Estimated by a model fitted to DFT

compound, space group, case, functional, migration barrier [eV]
hafnia, Pca21, "diffusion of interstitial palladium, polar orthorhombic, net charge 0", estimated HSE, 1.15
AlAs, F-43m, "Zn migration by the interstitial mechanism, zinc-blende, charge +2", estimated HSE, 0.52
SiC, P63mc, "Ta migration by the interstitial mechanism, 4H, charge +3", ML-predicted r²SCAN, 2.29
aluminum oxide, R-3c, "diffusion of interstitial rhenium, corundum, singly positive", ML-predicted HSE, 3.29